crystal & space group & functional & static dielectric constant ε0 \\
\hline
Cl4 Ge3 I17 K7 Ti2 & C2/m, no. 12 & ML-r²SCAN and r²SCAN+rVV10 & 18.9 \\